Neural-network predictions:

Task: estimate the ML-r2SCAN+rVV10 result for trigonal La2PbAt2 [P-3m1, #164].
Answer: E_f -1.22 eV per atom

Q: What does ML-r2SCAN+rVV10 with HSE06 band edges give for Si3Ge(112) [P-4m2] [diamond structure (110)] on a MgF2(101) [P4_2/mnm] substrate?
A: The valence band offset (Si3Ge relative to MgF2) is 6.32 eV.